A fitted model's guesses for known or invented materials:

Calculations on Be6Ge4Pd (I-42m, no. 121) with ML-r2SCAN yield an ω_p,min of 2.60 eV.
With ML-r2SCAN, we obtain for MgGa4Se7 (Imm2, no. 44) a predicted band gap with SOC of 1.38 eV.